Approximate values from a learned model for materials that may not exist (not simulated directly).

## Ba4CrSb2RhO12 [P-31m]
ML-r2SCAN results
bulk modulus: 153 GPa

## copper(110) [Fm3̄m]/lead telluride (100) [Fm3̄m]
ML-r²SCAN+rVV10 results
remark: this method failed a lab check
interfacial work of separation: 1.5 J m⁻²

## CaMg2In [F-43m], (110) surface
ML-RPBE results
energy of adsorption of CO (GGA-RPBE): -0.7 eV

## Ba2Sr3Al9 [R-3m], (01-15) surface
ML-r2SCAN results
r2SCAN-calculated chlorine adsorption energy ΔE_Cl: -2.7 eV

## a-Co₇₃B₂₂Y₅
ML-r2SCAN results
remark: a learned potential made the glass
energy of formation from the elements: 0.0 eV per atom

## (1 1 1) Ra₂Sn surface [Fm3̄m, no. 225]
ML-r2SCAN results
surface energy: 0.3 J m⁻²

## YBi₃Se₆ [Pm, no. 6]
ML-r2SCAN results
modulus of rigidity (G): 14 GPa

## non-crystalline In₂O₃-SnO₂-Y₂O₃ (molar ratio 32.6:58.2:9.2)
ML-r2SCAN results
remark: a learned potential made the glass
static relative permittivity ε_r: 16